Estimates only: a machine-learned model predicted what each named method would give, and no value below is a calculation or measurement. Some random noise has been added.

Applied to the As-on-C substitution paired with Be on the Si sublattice at nearest-neighbour distance in SiC (F-43m) (remark: all defects neutral), ML-HSE06 gives the defect-pair binding energy as 3.7 eV.
This section concerns one Nb atom in an interstitial position next to interstitial Nb in CeO2, whose complex binding energy (sum of the two neutral formation energies minus that of the neutral pair) in ML-HSE06 is about 0.52 eV.
At the ML-HSE06 level, the defect binding energy (pair and separate parts all uncharged, positive means bound) for the nearest-neighbour configuration of Al at an interstitial site and the vanadium interstitial in BN (F-43m) is about 2.6 eV.
As for the Sr-on-Ge substitution in the first coordination shell of one Ca atom in place of a host Ge atom in GeO2 (P3121) (remark: all defects neutral), the defect-defect binding energy with ML-HSE06 comes out at 1.93 eV.
This section concerns the In vacancy adjacent to a single Hf atom replacing Ga in InGaAs2 (P-4m2), whose neutral complex binding energy in ML-HSE06 is about 0.91 eV.
Property: neutral complex binding energy; system: one C atom in an interstitial position and a single Si atom replacing In on neighbouring sites in InP; ML-HSE06 value: 1.7 eV.
In the ML-HSE06 description of the 1NN complex of an extra Zr atom between lattice sites with a single H interstitial in CaF2 (Fm-3m), the complex binding energy (sum of the two neutral formation energies minus that of the neutral pair) is 2.65 eV.
The ML-HSE06 value of the pairing energy (isolated neutral defects minus neutral pair, positive if bound) for Hf0.5Zr0.5O2 in hafnia's polar orthorhombic form, with Hf and Zr in alternate (001) planes with Li at an interstitial site sitting right next to an extra Zr atom between lattice sites is 0.0 eV.
The neutral-pair binding energy that ML-HSE06 assigns to the Ta-on-Ga substitution adjacent to the O vacancy in InGaZnO4 is -0.05 eV.
If ML-HSE06 is used for a pair of adjacent defects in Al2O3 (R-3c) comprising the Sb-on-O substitution and As at a site normally held by O (remark: all defects neutral), the resulting pairwise binding energy is 2.0 eV.
Q: What is the ML-HSE06 binding energy for the Li_i defect adjacent to the Pt interstitial in zinc-blende ZnSe (remark: all defects neutral)? A: about 1.7 eV.
The pair stabilization energy (energy saved by combining two neutral defects into a neutral complex) obtained with ML-HSE06 for AlN with a vacant Al site sitting right next to La at a site normally held by Al is about 1.0 eV.
